# Approximate values from a learned model for possibly hypothetical materials

When Ti3Ru on amorphous HfO2 is calculated with ML-DFT (r2SCAN) (remark: a learned potential made the glass), the unrelaxed W_sep is 3.76 J m⁻².

When MgSc2WO4N2 in P1 is calculated with ML-hybrid DFT (HSE06), the estimated band gap Eg is 3.84 eV.